{"formula": "amorphous Si42As22P8Te28", "xc": "ML-r2SCAN with HSE06's shift", "remark": "a learned potential made the glass; this method failed a lab check", "predicted Tauc gap energy ET [eV]": 1.02}
{"formula": "KNbO3/SrGeO3 heterostructure grown on PbHf0.25Ti0.75O3(001)", "xc": "an ML model of a dielectric-dependent hybrid + SOC", "remark": "this method failed a lab check", "CBO (second layer − the first layer) [eV]": -0.70}
{"formula": "NbNi3 on β-Ga2O3(001)", "xc": "ML-r2SCAN", "interface energy E_int [J/m²]": 1.27}
{"formula": "orthorhombic Hf4BaN6", "sg": "Cmcm, orthorhombic", "case": "Sm_Ba center", "xc": "ML-HSE06", "remark": "further charges may be stable; 4f levels left out", "(+1/0) donor level above the valence band [eV]": 1.51}
{"formula": "crystalline Ca3Ir on amorphous HfO2", "xc": "ML-r2SCAN", "remark": "a learned potential made the glass; this method failed a lab check", "effective work function (EWF) [eV]": 3.32}
{"formula": "orthorhombic MoAgZnF10", "sg": "Pnma, orthorhombic", "xc": "ML-r2SCAN+U and HSE06", "low-frequency dielectric constant": 6.6}
{"formula": "tetragonal ordered In0.75Al0.25P", "sg": "I-42m, tetragonal", "case": "P_Al center", "xc": "ML-DD-RSH-CAM", "remark": "further charges may be stable", "(0/−1) acceptor level above the valence band [eV]": 2.00}
{"formula": "monoclinic ZnSiO3 (zinc metasilicate)", "sg": "C2/m, monoclinic", "xc": "ML-r2SCAN+U+rVV10", "shear modulus [GPa]": 47.9}
{"formula": "Sc2CaS", "sg": "R-3m", "xc": "ML-r2SCAN", "electron-phonon resistivity at 300 K [micro-ohm cm]": 53}
{"formula": "Ga2AsSb(110)/Zr3Si2 interface", "xc": "ML-r2SCAN", "interface energy E_int [J/m²]": 0.50}
{"formula": "KSbO3/KNb0.75Ta0.25O3 heterostructure grown on BaZrO3(001)", "xc": "an ML model of a dielectric-dependent hybrid + SOC", "remark": "this method failed a lab check", "VBO (first layer − the second layer) [eV]": -0.16}
{"formula": "L12 Co3Al(211) surface", "xc": "ML-r2SCAN", "WF [eV]": 4.52}